This document contains no calculations or measurements, only machine-learned estimates of what each named method would give. Some random noise has been added.

This section concerns a single C interstitial attached to a vacancy with three N on neighbouring lattice sites in diamond cubic Si (Fd-3m), whose neutral-interstitial binding energy in ML-estimated HSE06 is 1.0 eV.
ML-estimated r²SCAN puts the interface segregation energy (lowest-energy interface site minus semiconductor bulk site) for an interstitial Mo atom at the Ni2In/Ge(110) interface (remark: an idealized interface) at about -2.44 eV.
Going by ML-estimated HSE06, the binding energy Eb (energy released on pairing) for neutral defects for the tin–fluorine complex (Sn_In–F_i) in bixbyite diindium trioxide (Ia-3, #206) should be about 2.4 eV.
In the ML-estimated r²SCAN+rVV10 description of molybdenum disilicide-type MoSi2(101) covered first with 1.08 ML of H and then with Bi(0001) (remark: this method has passed no lab check, and failed one on pairs that react), the interfacial work of separation (both surfaces relaxed, impurity retained by the one that binds it more strongly) is about 0.6 J/m2.
With ML-estimated r²SCAN, the best-site segregation energy (interface minus semiconductor interior) for As on the Si sublattice at the junction of ScSi (CrB type) and Si(111) (remark: an idealized interface) is about -0.91 eV.
The ML-estimated HSE06 prediction for the Eb (neutral defects, > 0 is attractive) of the Clᵢ-In(C) complex in cubic diamond (C) is about 2.8 eV.
With the ML-estimated HSE06 functional, the complex binding energy (neutral defects, positive = bound) for a defect pair of an interstitial C atom and the Ce vacancy in ceria (CeO2) works out to about 3.52 eV.
At the ML-estimated r²SCAN level, the dopant segregation energy (positive if the dopant prefers the semiconductor interior to every interface site) for interstitial S at the interface of TaRh3 on Si(110) (remark: an idealized interface) is -1.5 eV.
In the ML-estimated HSE06 description of Ga substituting for Mo next to an adsorbed H atom in MoSe2 monolayer, the binding energy (neutral pair relative to its separate neutral parts, positive if bound) is 1.66 eV.
With the ML-estimated r²SCAN functional, the interfacial segregation energy (energy at the preferred interface site, taking the semiconductor interior as zero) for an extra Ru atom between lattice sites placed at the TaYO4-on-Si(100) interface (remark: an idealized interface; a learned potential made the glass) works out to -0.7 eV.
ML-estimated HSE06 binding energy (positive if they attract) (between neutral defects) for the Nb$_{\mathrm{Zn}}$–Nb$_{\mathrm{Zn}}$ complex in ZnO: -0.1 eV.
Our ML-estimated r²SCAN estimate of the segregation energy per dopant atom for one Cr atom in an interstitial position at the interface between La and Ge(100) (remark: an idealized interface) is -2.2 eV.
For a complex of Nb on the Ge site and S at an interstitial site (Nb_{Ge}–Sᵢ) in zinc-blende Si₀.₅Ge₀.₅ (F-43m, an ordered alloy), the ML-estimated HSE06 pair binding energy (neutral defects, positive = bound) is 2.40 eV.
[ML-estimated r²SCAN] The segregation energy per dopant atom for an interstitial Hf atom placed at the BaGe6-on-Si(110) interface (remark: an idealized interface) is -1.35 eV.
ML-estimated r²SCAN impurity-modified work of separation for ZrO2(001) (tetragonal zirconia type) coated with Co(0001), with a sheet density of 3.9e14 S atoms per cm² at the boundary (remark: not checked against measurements): 0.1 J/m2.
